A fitted model's guesses for real and hypothetical materials (not first-principles results):

compound  symmetry  theory  remark  result
Y₈GeSi₇O₂₈  Cm  ML-r2SCAN  -  CBM effective mass 0.59 m₀
MgBr  F4̄3m  ML-r2SCAN  -  ε∞ 3.45
amorphous 47.1Ga₂O₃·52.9ZnO  -  ML-r2SCAN+rVV10  a learned potential made the glass  density 5.27 g/cm3
CdSe/In₀.₈₇₅Al₀.₁₂₅As₀.₃₁₂₅P₀.₆₈₇₅ heterojunction grown on InP(110)  -  ML-HSE06 + spin-orbit coupling  this method failed a lab check  Ec(In₀.₈₇₅Al₀.₁₂₅As₀.₃₁₂₅P₀.₆₈₇₅) - Ec(CdSe) 0.33 eV